According to ML-r²SCAN, silicon tantalum scandium oxynitride glass (Si₀.₈₇Ta₀.₀₉Sc₀.₀₄O₁.₄₄₈N₀.₃₈₅) (remark: a learned potential made the glass) has a ΔE_form of -2.47 eV atom⁻¹.

At the ML-r²SCAN level, amorphous Al2O3–Sc2O3–SiO2–Y2O3 (46.6 mol% Al2O3, 14.7 mol% Sc2O3, 27.6 mol% SiO2, 11.2 mol% Y2O3) (remark: a learned potential made the glass) shows a ΔE_form of -3.28 eV atom⁻¹.

At the ML-r²SCAN level, amorphous Si64Al20Ta16 oxide (remark: a learned potential made the glass) shows a ΔE_form of -2.94 eV atom⁻¹.

At the ML-r²SCAN level, amorphous Si0.74Y0.19Al0.07O1.16N0.47 (remark: a learned potential made the glass) shows a ΔE_form of -2.48 eV atom⁻¹.

According to ML-r²SCAN, amorphous Al64Si36 oxynitride with 21% N (remark: a learned potential made the glass) has a ΔE_form of -2.59 eV atom⁻¹.

At the ML-r²SCAN+D3 level, amorphous Ge16As37Te6Se41 (at.%) (remark: a learned potential made the glass) shows a ΔE_form of -0.03 eV atom⁻¹.

At the ML-r²SCAN level, amorphous SiO2–TiO2–MgO (75 mol% SiO2, 14 mol% TiO2, 11 mol% MgO) (remark: a learned potential made the glass) shows a ΔE_form of -2.93 eV atom⁻¹.

According to ML-r²SCAN, amorphous Al2O3–SiO2–La2O3–Ta2O5 (28.3 mol% Al2O3, 42.5 mol% SiO2, 21.3 mol% La2O3, 7.9 mol% Ta2O5) (remark: a learned potential made the glass) has a ΔE_form of -3.25 eV atom⁻¹.

According to ML-r²SCAN+D3, amorphous Ga4Si19Te65Se12 (at.%) (remark: a learned potential made the glass) has a ΔE_form of -0.05 eV atom⁻¹.

According to ML-r²SCAN, amorphous Si56Mg33Ti11 oxide (remark: a learned potential made the glass) has a ΔE_form of -2.94 eV atom⁻¹.

At the ML-r²SCAN+D3 level, amorphous Ge11Si6S83 (at.%) (remark: a learned potential made the glass) shows a ΔE_form of -0.17 eV atom⁻¹.

At the ML-r²SCAN level, amorphous Si0.7La0.3O1.08N0.51 (remark: a learned potential made the glass) shows a ΔE_form of -2.53 eV atom⁻¹.

At the ML-r²SCAN level, amorphous Si61Y30Ti9 oxide (remark: a learned potential made the glass) shows a ΔE_form of -3.20 eV atom⁻¹.

According to ML-r²SCAN+D3, amorphous Ga11Ge14Si10Se65 (at.%) (remark: a learned potential made the glass) has a ΔE_form of -0.35 eV atom⁻¹.

At the ML-r²SCAN level, amorphous Al2O3–Y2O3–Ta2O5–SiO2 (38.2 mol% Al2O3, 27.3 mol% Y2O3, 16.4 mol% Ta2O5, 18.2 mol% SiO2) (remark: a learned potential made the glass) shows a ΔE_form of -3.29 eV atom⁻¹.

At the ML-r²SCAN level, amorphous Si0.74Y0.18Ti0.08O1.14N0.51 (remark: a learned potential made the glass) shows a ΔE_form of -2.44 eV atom⁻¹.